Estimates from a network trained on simulations for possibly hypothetical materials:

- Ca₅AuS₄ [P4/mmm]: ML-r2SCAN shear modulus μ 36 GPa
- CaMg₅P₄ [P-3m1], (10-13) face, from the bulk band edges: ML-r2SCAN valence band maximum below the vacuum level 4.1 eV
- Sr₅TbIn₂NiAu₆ [R-3m]: ML-r2SCAN (remark: 4f levels left out) estimated energy gap 0.0 eV
- LaₓBi₁₋ₓAlO₃ (x = 0.5)/NaSbO₃ heterostructure, (001) orientation, at the in-plane lattice constant of SrTiO₃: an ML model of a dielectric-dependent hybrid+SOC (remark: this method failed a lab check) VBO (La₀.₅Bi₀.₅AlO₃ − NaSbO₃) 0.9 eV
- a-Si₀.₉Nb₀.₁O₂.₀₅–Ge₇Sn interface: ML-r2SCAN with hybrid band edges (remark: a learned potential made the glass; this method failed a lab check) CBO (barrier for electrons) 3.5 eV
- amorphous Sb–Se–S (15 at.% Sb, 29 at.% Se and 56 at.% S): ML-r2SCAN+rVV10 (remark: a learned potential made the glass) dens. 3.5 g cm⁻³
- Rb₄Te₂Br₇ClO₄ [Cm], (010) face, from the bulk band edges: ML-r2SCAN+rVV10 valence band maximum below the vacuum level 6.3 eV
- BiHSe [R32]: ML-r2SCAN+rVV10 effective mass of a hole (m*_h) 0.5 m0
- amorphous Ge–As–Te (13 at.% Ge, 20 at.% As and 67 at.% Te): ML-r2SCAN+D3 (remark: a learned potential made the glass) estimated E_g (without band tails) 1.0 eV
- P2₁3 ZrOS(110) grown on F-43m TiNiSn(100): ML-r2SCAN+rVV10 with HSE06 band edges VBO (ZrOS − TiNiSn) -2.1 eV
- β-(AlₓIn₁₋ₓ)₂O₃ (x = 0.75)/β-Al₀.₅In₀.₂₅Ga₁.₂₅O₃ heterostructure, (001) orientation, at the in-plane lattice constant of β-Al₀.₂₅Ga₁.₇₅O₃: an ML model of a dielectric-dependent hybrid+SOC (remark: this method failed a lab check) VBO (β-Al₁.₅In₀.₅O₃ − β-Al₀.₅In₀.₂₅Ga₁.₂₅O₃) -0.3 eV
- B₃As₂P [Imm2], interstitial arsenic (Asᵢ) diffusion, ion charge: 3, path: the easiest: ML-r2SCAN on a learned potential's paths barrier height for migration 0.7 eV
- NdSe₃ [Cmcm]: ML-r2SCAN+rVV10 bulk elastic modulus 55 GPa
- HgAsSe [Pc]: ML-r2SCAN bulk elastic modulus 22 GPa
- amorphous Ge–As–Te–S (12 at.% Ge, 36 at.% As, 38 at.% Te and 14 at.% S): ML-r2SCAN+rVV10 (remark: a learned potential made the glass) formation energy relative to the pure elements 0.0 eV/atom
- V₂C(111)–RuAl(110) interface: ML-r2SCAN+rVV10 (remark: this method failed a lab check) ideal work of separation (W_sep) 3.9 J m-2